Output of a DFT surrogate for materials that may not exist:

Task: estimate the ML-r²SCAN with hybrid band edges result for amorphous P0.8Mg0.2O2.2 on Ge (remark: a learned potential made the glass; this method failed a lab check).
Answer: conduction band offset (insulator relative to the semiconductor) 4.65 eV

Task: estimate the ML-r²SCAN with hybrid band edges result for amorphous La0.7Sm0.3O1.5 on SiGe (remark: a learned potential made the glass; this method failed a lab check; 4f levels left out).
Answer: conduction band offset (insulator relative to the semiconductor) 2.07 eV

Task: estimate the ML-r²SCAN with hybrid band edges result for Sm0.9Al0.1Te1.09N0.27/SiGe (remark: a learned potential made the glass; this method failed a lab check; 4f levels left out).
Answer: conduction band offset (insulator relative to the semiconductor) 1.25 eV

Q: What does ML-r²SCAN with hybrid band edges give for Sn0.7Zr0.3O2/4H-SiC (remark: a learned potential made the glass; this method failed a lab check)?
A: The conduction band offset (insulator relative to the semiconductor) is -1.33 eV.

Task: estimate the ML-r²SCAN with hybrid band edges result for Sr0.8Hf0.2O1.2/GaN (remark: a learned potential made the glass; this method failed a lab check).
Answer: conduction band offset (insulator relative to the semiconductor) 1.40 eV

Task: estimate the ML-r²SCAN with hybrid band edges result for Zn0.6Al0.4O0.73N0.31/GaN (remark: a learned potential made the glass; this method failed a lab check).
Answer: conduction band offset (insulator relative to the semiconductor) 0.34 eV

Task: estimate the ML-r²SCAN with hybrid band edges result for Pr0.8Er0.2O1.5/Si (remark: a learned potential made the glass; this method failed a lab check; 4f levels left out).
Answer: conduction band offset (insulator relative to the semiconductor) 1.61 eV

Q: What does ML-r²SCAN with hybrid band edges give for Ge0.7Si0.3O2/1L-WS2 (remark: a learned potential made the glass; this method failed a lab check)?
A: The conduction band offset (insulator relative to the semiconductor) is 1.01 eV.

Q: What does ML-r²SCAN with hybrid band edges give for Sc0.8Nd0.2O1.29N0.14/Si (remark: a learned potential made the glass; this method failed a lab check; 4f levels left out)?
A: The conduction band offset (insulator relative to the semiconductor) is 1.55 eV.

Q: What does ML-r²SCAN with hybrid band edges give for Ba0.9Ge0.1O1.1/GaN (remark: a learned potential made the glass; this method failed a lab check)?
A: The conduction band offset (insulator relative to the semiconductor) is 0.89 eV.

Task: estimate the ML-r²SCAN with hybrid band edges result for amorphous B0.8Dy0.2O1.5 on 3C-SiC (remark: a learned potential made the glass; this method failed a lab check; 4f levels left out).
Answer: conduction band offset (insulator relative to the semiconductor) 3.65 eV

Task: estimate the ML-r²SCAN with hybrid band edges result for amorphous La0.7Dy0.3O1.5 on Si3Ge (remark: a learned potential made the glass; this method failed a lab check; 4f levels left out).
Answer: conduction band offset (insulator relative to the semiconductor) 1.96 eV

Q: What does ML-r²SCAN with hybrid band edges give for HfBeO3/GaN (remark: a learned potential made the glass; this method failed a lab check)?
A: The conduction band offset (insulator relative to the semiconductor) is 2.23 eV.

Task: estimate the ML-r²SCAN with hybrid band edges result for Nd2Zn2O5/4H-SiC (remark: a learned potential made the glass; this method failed a lab check; 4f levels left out).
Answer: conduction band offset (insulator relative to the semiconductor) -0.83 eV

Q: What does ML-r²SCAN with hybrid band edges give for Zr0.7Nb0.3O1.31N0.56/SiGe3 (remark: a learned potential made the glass; this method failed a lab check)?
A: The conduction band offset (insulator relative to the semiconductor) is 0.70 eV.

Q: What does ML-r²SCAN with hybrid band edges give for Si0.8Ti0.2O2/GaAs (remark: a learned potential made the glass; this method failed a lab check)?
A: The conduction band offset (insulator relative to the semiconductor) is 2.29 eV.